ML estimates (not calculations)

When H2SiCO (space group P-62m) is calculated with ML-DFT-r2SCAN, the mean κ_lat at 300 K with no phonon–isotope scattering (r2SCAN phonon BTE) is 11.9 W/(m·K).
When the As(01-12)/1L-Sb2Te3 junction is calculated with ML-r2SCAN+rVV10 with HSE06 band edges (remark: this method failed a lab check), the electron injection barrier is -0.04 eV.
We ran ML-DFT-r2SCAN on the (102) surface plane of CoMnSi2 (space group P21) and found that its workfunction is 4.75 eV.
We ran ML-r2SCAN+rVV10 on CdP2(100) covered by hexagonal C(0001) (remark: this method failed a lab check) and found that its interface separation energy is 0.30 J m⁻².
When the (10-10) surface plane of Bi2LaSb6V10 (space group P63/mcm) is calculated with ML-r2SCAN+rVV10, the surface energy per unit area is 1.12 J m⁻².
We ran ML-DFT-r2SCAN on Pt in dilute solid solution in bcc Mo and found that its solution energy relative to the elemental solute is 0.33 eV.
When Ba4Mg2Al9Au6 (space group I41/amd) is calculated with ML-DFT-r2SCAN, the formation energy per atom is -0.57 eV per atom.
When Cu2CdSnS4(001) covered by SrMg2Sb2(0001) is calculated with ML-r2SCAN+rVV10 with HSE06 band edges, the valence band offset E_v(SrMg2Sb2) − E_v(Cu2CdSnS4) is 0.91 eV.
We ran ML-r2SCAN+rVV10 with HSE06 band edges on Fm-3m Th(111) on R-3m SmSI(0001) (remark: this method failed a lab check; 4f levels left out) and found that its electron injection barrier is 0.28 eV.
We ran ML-DFT-r2SCAN on CuIr2Pt2 (space group P-3m1) and found that its shear modulus G is 108 GPa.
When Ir3Al on amorphous Al2O3 is calculated with ML-DFT-r2SCAN (remark: a learned potential made the glass; this method failed a lab check), the effective work function of the metal on the dielectric is 4.60 eV.
When the Co(10-10)/1L-BiOCl junction is calculated with ML-r2SCAN+rVV10 with HSE06 band edges (remark: this method failed a lab check), the electron injection barrier is -0.36 eV.